Estimates for ideal, clean interfaces

Q: What does ML-predicted r²SCAN+rVV10 give for Fe(110) on BaWO4(101) (scheelite structure) (remark: this method failed a lab check: a work of adhesion's change between two substrates)?
A: The ideal work of separation is 0.62 J/m².

Task: estimate the ML-predicted r²SCAN+rVV10 result for Pm-3n V3Si(110) on Fm-3m Fe3Al(110).
Answer: ideal work of separation 4.35 J/m²

Q: What does ML-predicted r²SCAN+rVV10 give for Sr(111) on B-ended AlB2(0001) (aluminium diboride structure) (remark: this method has passed no lab check, and failed one on pairs that react)?
A: The ideal work of separation is 2.7 J/m².

Q: What does ML-predicted r²SCAN+rVV10 give for orthorhombic Mo$_2$C(101)/monoclinic ZnV$_2$O$_6$(10$\bar{1}$) (remark: this method failed a lab check: work of separation)?
A: The ideal work of separation is 2.1 J/m².

Task: estimate the ML-predicted r²SCAN+rVV10 result for hexagonal CuS(0001)/hexagonal YCo$_5$(0001).
Answer: ideal work of separation 3.07 J/m²

Q: What does ML-predicted r²SCAN+rVV10 give for cubic YMg(100)/cubic CsPbCl$_3$(100) (remark: this method failed a lab check: work of separation)?
A: The ideal work of separation is 1.3 J/m².

Task: estimate the ML-predicted r²SCAN+rVV10 result for Fd-3m Si(111) on P63mc ZnS(0001)A.
Answer: ideal work of separation 1.53 J/m²

Q: What does ML-predicted r²SCAN+rVV10 give for Ta(110) on PtSi(011) (MnP structure) (remark: this method has passed no lab check, and failed one on pairs that react)?
A: The ideal work of separation is 3.8 J/m².

Q: What does ML-predicted r²SCAN+rVV10 give for TiAl(101) on LiAlO2(100) (γ-LiAlO2 structure) (remark: this method failed a lab check: a work of adhesion's change between two substrates)?
A: The ideal work of separation is 0.81 J/m².

Task: estimate the ML-predicted r²SCAN+rVV10 result for cubic Ho$_2$O$_3$(100)/cubic Cs$_2$ZrCl$_6$(100).
Answer: ideal work of separation 0.61 J/m²

Task: estimate the ML-predicted r²SCAN+rVV10 result for cubic Pd(100)/tetragonal Ca$_4$Bi$_2$O(001) (remark: this method failed a lab check: work of separation).
Answer: ideal work of separation 2.01 J/m²

Q: What does ML-predicted r²SCAN+rVV10 give for Pm-3m Sr3SnO(110) on P2/c ScTaO4(110) (remark: this method failed a lab check: work of separation)?
A: The ideal work of separation is 1.39 J/m².

Task: estimate the ML-predicted r²SCAN+rVV10 result for cubic ZrRh$_3$(111)/cubic KBr(100) (remark: this method failed a lab check: work of separation).
Answer: ideal work of separation 0.68 J/m²

Q: What does ML-predicted r²SCAN+rVV10 give for cubic Ir(110)/cubic DyH$_2$(111)?
A: The ideal work of separation is 3.81 J/m².

Q: What does ML-predicted r²SCAN+rVV10 give for Pnma IrGe(101) on P42/mnm MoO2(001)?
A: The ideal work of separation is 1.5 J/m².

Q: What does ML-predicted r²SCAN+rVV10 give for tetragonal Zr$_2$Ni(211)/cubic LaSn$_3$(110)?
A: The ideal work of separation is 2.8 J/m².

Task: estimate the ML-predicted r²SCAN+rVV10 result for cubic Ca(110)/cubic Pd(111).
Answer: ideal work of separation 3.26 J/m²

Q: What does ML-predicted r²SCAN+rVV10 give for cubic CaS(100)/cubic MgTe$_2$(110)?
A: The ideal work of separation is 0.42 J/m².

Task: estimate the ML-predicted r²SCAN+rVV10 result for P63/mcm Hf5Si3(10-11) on P-4m2 AlInP2(100) [zincblende (110)] (remark: this method failed a lab check: work of separation).
Answer: ideal work of separation 2.19 J/m²

Task: estimate the ML-predicted r²SCAN+rVV10 result for hexagonal NbAu$_2$(10$\bar{1}$0)/cubic TlCl(110) (remark: this method failed a lab check: work of separation).
Answer: ideal work of separation 1.37 J/m²

Q: What does ML-predicted r²SCAN+rVV10 give for cubic Pt(111)/orthorhombic BaMgF$_4$(010) (remark: this method failed a lab check: work of separation)?
A: The ideal work of separation is 0.52 J/m².

Q: What does ML-predicted r²SCAN+rVV10 give for tetragonal Si$_3$Ge(110) [diamond structure (100)]/cubic ScNiSb(110)?
A: The ideal work of separation is 1.85 J/m².

Q: What does ML-predicted r²SCAN+rVV10 give for hexagonal Hf$_2$S(0001)/tetragonal PdHg(111)?
A: The ideal work of separation is 3.73 J/m².

Q: What does ML-predicted r²SCAN+rVV10 give for hexagonal BeO(10$\bar{1}$0)/hexagonal LaBr$_3$(11$\bar{2}$0)?
A: The ideal work of separation is 0.22 J/m².

Q: What does ML-predicted r²SCAN+rVV10 give for orthorhombic CuSe$_2$(001)/tetragonal TaNi$_2$(001)?
A: The ideal work of separation is 3.18 J/m².

Q: What does ML-predicted r²SCAN+rVV10 give for hexagonal NbGe$_2$(10$\bar{1}$0)/orthorhombic Ag$_3$AsS$_4$(010) (remark: this method failed a lab check: work of separation)?
A: The ideal work of separation is 1.57 J/m².

Task: estimate the ML-predicted r²SCAN+rVV10 result for the MoSi-terminated Mo$_3$Si(001) (A15 type)–Al$_3$Sc(111) interface (remark: this method has passed no lab check, and failed one on pairs that react).
Answer: ideal work of separation 3.16 J/m²

Task: estimate the ML-predicted r²SCAN+rVV10 result for cubic Pt(110)/monoclinic BiSe$_2$(10$\bar{1}$) (remark: this method failed a lab check: work of separation).
Answer: ideal work of separation 2.58 J/m²

Q: What does ML-predicted r²SCAN+rVV10 give for cubic TiC(100)/orthorhombic Ga(111)?
A: The ideal work of separation is 1.73 J/m².

Q: What does ML-predicted r²SCAN+rVV10 give for P4/mbm V3B2(201) on P42/mnm MnF2(100) (remark: this method failed a lab check: work of separation)?
A: The ideal work of separation is 1.95 J/m².

Q: What does ML-predicted r²SCAN+rVV10 give for orthorhombic Pd$_2$B(101)/cubic VTc(110)?
A: The ideal work of separation is 4.16 J/m².

Q: What does ML-predicted r²SCAN+rVV10 give for Fd-3m NdMg2(100) on I41/amd HfSiO4(110) (remark: this method failed a lab check: work of separation)?
A: The ideal work of separation is 1.35 J/m².